Surrogate-model predictions

ML-predicted HSE06 gives Cu replacing an Al atom paired with substitutional F on the O sublattice in theta-Al2O3 a defect-pair binding energy for Cu_Al(0) + F_O(+1) → Cu_Al–F_O(+1) of 0.54 eV.
surrogate HSE06 predicts that a nearest-neighbor pair of a Hf_i interstitial and Mn substituting for Hf in monoclinic HfO2 [P21/c] has a binding energy associated with Mn_Hf(-2) + Hf_i(0) → Mn_Hf–Hf_i(-2) of 2 eV.
ML-estimated HSE06 predicts that a vacant N site as a nearest neighbour of Fe substituting for Al in wurtzite AlN [P63mc] (remark: shallow levels aren't counted) has a location of ε(+3/+2) above the valence band edge of 0.39 eV.
ML-predicted HSE06 predicts that the C_i-Cr_i pair in diamond cubic Si has a pair binding energy for a Fermi level at the conduction band's bottom of 2.08 eV.
ML-HSE06 predicts that a single Si vacancy immediately neighbouring the P_C substitutional defect in 4H-SiC has a neutral complex dissociation energy of 4.29 eV.
estimated HSE06 predicts that an extra F atom between lattice sites immediately neighbouring the N-on-O substitution in monoclinic Ga2O3 has a binding energy of the complex formed via N_O(+1) + F_i(0) → N_O–F_i(+1) of 1.33 eV.
surrogate HSE06 gives the first-neighbour pair formed by substitutional N on the O site and Li occupying one Zr site in baddeleyite (ZrO2) (remark: shallow levels aren't counted) a 0/-1 thermodynamic level (from VBM) of 2.65 eV.